Task: estimate the ML-r²SCAN+rVV10 result for FeTaTe5 [P31m].
Answer: plasma frequency 2.2 eV

Q: What does ML-r2SCAN meta-GGA give for CaPd₇Bi₂ [I4/mmm]?
A: The plasma frequency is 4.1 eV.